Machine-learning estimates, not calculations

{"compound": "alpha-Al2O3", "system": "Sn occupying one Al site and Cl at a site normally held by O on neighbouring sites", "method": "ML-HSE06", "remark": "shallow levels aren't counted", "transition level below conduction band (0/-2) [eV]": 0.36}
{"compound": "HfZrO4", "space_group": "Pc", "system": "Fe_Zr-Ga_Hf complex, an ordered alloy", "method": "ML-estimated HSE06", "remark": "shallow levels aren't counted", "distance of the 0/-1 level below the conduction band [eV]": 4.49}
{"compound": "2H-WSe2", "system": "Be replacing a W atom next to O on the Se site", "method": "ML-HSE06", "remark": "shallow levels aren't counted", "transition level below conduction band (0/-1) [eV]": 1.11}
{"compound": "zinc-blende ZnS", "system": "beryllium on the zinc site paired with a fluorine atom at an interstitial site", "method": "ML-predicted HSE06", "remark": "shallow levels aren't counted", "ε(+1/0) measured down from the conduction band edge [eV]": 3.01}
{"compound": "monoclinic HfO2", "system": "Na_Hf substitution paired with P substituting for Hf", "method": "surrogate HSE06", "remark": "shallow levels aren't counted", "charge transition level (+2/+1) below the conduction band minimum [eV]": 5.21}
{"compound": "diamond", "system": "As atom occupying a C site next to a Cl interstitial", "method": "surrogate HSE06", "remark": "shallow levels aren't counted", "transition level below conduction band (+1/0) [eV]": 2.43}